Compound, Symmetry, Theory, Hole mass [m_e]
NiGaF5, C2/c, ML-r²SCAN+U, 12.6
CaH29C31SN5O12, P-1, ML-r²SCAN+rVV10, 14.0